CaBe₃SiN₂O₃ (Cmc2₁) was studied in ML-r2SCAN+U, where its mean linear CTE at 300 K equals 7 10⁻⁶/K.
Within ML-r2SCAN with HSE06 band edges, RhIn on F-terminated diamond(110) (remark: this method failed a lab check) is found to have an n-type SBH of 0.8 eV.
glassy TaSi₉ (2.456 g/cm3) was studied in ML-r2SCAN (remark: a learned potential made the glass), where its static dielectric constant equals 19.
Mg₂In₂Se₅ (C2) was studied in ML-HSE06, where its estimated bandgap energy equals 2.1 eV.